Estimated by a model fitted to DFT

α-Al2O3, Nb_Al with a neighbouring V_Al in charge state -1 / ML-estimated HSE06 / long-range migration barrier 2.73 eV
GaAs (space group F-43m), Na_Ga–V_Ga complex in charge state -5, zinc-blende / estimated r2SCAN / migration barrier 2.15 eV
zinc-blende ZnTe, P(i)(-1) / ML-estimated r2SCAN / migration energy 0.62 eV
GeO2, Cu in interstitial configuration with charge 0, α-quartz / estimated r2SCAN / kinetic barrier to long-range diffusion 0.3 eV
La2O3 (space group P-3m1), Br migration by the interstitial mechanism, hexagonal, charge -1 / surrogate HSE06 / rate-limiting migration barrier 0.84 eV
fluorite CaF2, Ge_int in charge state +4 / ML-HSE06 / diffusion barrier 2.31 eV
In0.5Ga0.5As, with In and Ga in alternate (001) planes (the real alloy is mostly random), interstitial Mo atom carrying total charge +3 / surrogate r2SCAN / energy barrier for diffusion (excluding formation) 1.26 eV
SiC, Ni_C + V_C complex in the 0 charge state, 3C / surrogate r2SCAN / energy barrier for diffusion (excluding formation) 4.36 eV
ZrO2 (space group P42/nmc), interstitial Ni diffusion, tetragonal, charge +1 / ML-estimated r2SCAN / hopping barrier for long-range diffusion 1.71 eV
YF3, interstitially diffusing Ta, q = +2, orthorhombic / surrogate HSE06 / rate-limiting migration barrier 1.78 eV
BeO (space group P63mc), As_O with a neighbouring V_O in charge state +1, wurtzite / surrogate HSE06 / migration barrier 3.03 eV
Y2O3 (space group Ia-3), K on the Y site paired with a Y vacancy, q = -5, bixbyite / ML-HSE06 / migration barrier 2.46 eV
β-Si3N4, interstitial Sb atoms [+3] / ML-predicted r2SCAN / migration barrier 0.36 eV
AlAs (space group F-43m), interstitial Be diffusion, zinc-blende, charge +2 / surrogate r2SCAN / kinetic barrier to long-range diffusion 0.47 eV
diamond, I interstitial with charge +3 / surrogate r2SCAN / long-range migration barrier 5.86 eV
InGaZnO4, mobile interstitial Ta in charge state +3, ordered crystalline / ML-predicted r2SCAN / long-range migration barrier 1.15 eV
monoclinic HfO2, 0 state of Ti(i) / ML-estimated r2SCAN / energy barrier for diffusion (excluding formation) 2.69 eV
tetragonal SrTiO3, Si(i) with charge +2 / estimated r2SCAN / migration barrier 1.12 eV
CdTe, interstitial Nb [+1], zinc-blende / surrogate HSE06 / diffusion barrier 1.04 eV
GaP (space group F-43m), Be migration by the interstitial mechanism, zinc-blende, charge +2 / ML-predicted HSE06 / hopping barrier for long-range diffusion 0.85 eV
SiGe, ordered as zinc blende (the real alloy is random), Re atom at an interstitial site in charge state 0 / ML-predicted r2SCAN / rate-limiting migration barrier 1.42 eV
TiN, B_Ti–V_Ti complex, rock-salt / ML-estimated r2SCAN / migration barrier 3.09 eV
LaAlO3 (space group R-3c), interstitial manganese diffusion, rhombohedral, charge +3 / ML-HSE06 / energy barrier for diffusion (excluding formation) 1.41 eV
MgO (space group Fm-3m), interstitial Sc atom [+3], rock-salt / ML-predicted r2SCAN / kinetic barrier to long-range diffusion 2.29 eV